Surrogate-model predictions

surrogate HSE06 gives a Sc_Ge substitution next to a titanium atom occupying a germanium site in α-quartz GeO2 (P3121) a charge-conserving binding energy for Sc_Ge(+1) + Ti_Ge(0) → Sc_Ge–Ti_Ge(+1) of 0.56 eV. ML-HSE06 gives W on the Zr sublattice as a nearest neighbour of As at a site normally held by O in monoclinic ZrO2 (remark: shallow levels aren't counted) a +7/+5 level, VBM-referenced of 1.46 eV. surrogate HSE06 predicts that interstitial Cl beside Al replacing a Si atom in diamond cubic Si (Fd-3m) has a E_B (neutral) of 2.07 eV. ML-HSE06 gives the Au_C-N_C pair in 4H-SiC (remark: shallow levels aren't counted) a ε(-1/-2) − E_V of 2.63 eV. surrogate r2SCAN predicts that Ta interstitial with charge +3 in Sc2O3 (Ia-3) (bixbyite) has an energy barrier for diffusion (excluding formation) of 2.25 eV. surrogate HSE06 gives the interstitial N atom in charge state +1 in Al2O3 (corundum) a migration barrier of 2.76 eV. ML-estimated HSE06 gives a single Be interstitial paired with the N vacancy at nearest-neighbour distance in wurtzite GaN a complex binding energy with E_F at mid-gap of -0.4 eV. estimated HSE06 gives the Ag_Hf-Hf_O pair in monoclinic HfO2 a binding energy (positive if they attract) (Ag_Hf(-1) + Hf_O(+6) → Ag_Hf–Hf_O(+5)) of 4.06 eV.